Approximate values: calculated results with some random noise added.

Applied to Te incorporated on the N sublattice at the Al₀.₂₅Ga₀.₇₅N-on-GaN(0001) interface (sheet concentration of 2.85×10¹⁴ atoms/cm²), approximate DFT-r2SCAN gives the interfacial segregation energy relative to bulk Al₀.₂₅Ga₀.₇₅N as -0.32 eV.
The approximate r2SCAN+rVV10 with HSE06 band edges n-type Schottky barrier for hexagonal NbN (101̄0) on an orthorhombic PbO (100) substrate (remark: this method failed a lab check: a barrier's change between two metals on one substrate) is 2.20 eV.
System: a substitutional fluorine impurity at the oxygen site neighboring a missing oxygen atom in monoclinic ZrO₂; functional: approximate DFT-r2SCAN; minimum energy found with respect to the nearest pair for charge +3 and defect–defect distance 4.81 Å: about 0.11 eV.
The value we adopt for the approximate DFT-HSE06 (0/+) level's depth below the conduction band minimum of a substitutional zinc impurity at the gallium site neighboring a hydrogen interstitial defect in β-Ga₂O₃ is 3.66 eV.
The approximate r2SCAN+rVV10 prediction for the work of interfacial separation of cubic LaPt₂ (111) with an orthorhombic CaAg (010) overlayer is about 2.09 J/m^2.
Here the (2−/0) level relative to the valence band maximum for a substitutional gallium impurity at the hafnium site neighboring a hydrogen interstitial defect in ordered Hf₀.₅Zr₀.₅O₂ (#7, ordered alloy structure) is given by approximate DFT-r2SCAN as 3.8 eV.
